Rough figures, taken from calculations and perturbed at random

Formula & Space group & System & Theory & Remark & Binding energy for (La_Hf–Nb_Hf)•• formed from La_Hf• + Nb_Hf• (isolated defects minus complex) [eV] \\
\hline
monoclinic HfO2 & P21/c & La on Hf's site next to Nb on Hf's site & approximate HSE06 hybrid DFT & the host may rearrange around La_Hf(+1) & 0.11 \\